# Properties predicted by machine learning for possibly hypothetical materials

Rb2NiPu3O12 (R-3m) by ML-HSE → predicted VBM–CBM gap 2.16 eV
Ba4Si3Te2Se16 (P-6) by ML-G0W0 with spin-orbit coupling → predicted VBM–CBM gap 2.29 eV
FrHgAgSe2 (Cmme) by ML-HSE → predicted VBM–CBM gap 2.45 eV
Na5In2SbTe4S4 (P2) by ML-HSE → predicted VBM–CBM gap 1.64 eV
SrCa2TeO2 (Cmmm) by ML-HSE → predicted VBM–CBM gap 2.79 eV
MgBe10C4N2 (P-4m2) by ML-HSE → predicted VBM–CBM gap 2.46 eV
SrCa4O5 (I4/m) by ML-QSGW → predicted VBM–CBM gap 7.48 eV
Ca2SiSe4 (Ama2) by ML-HSE → predicted VBM–CBM gap 3.29 eV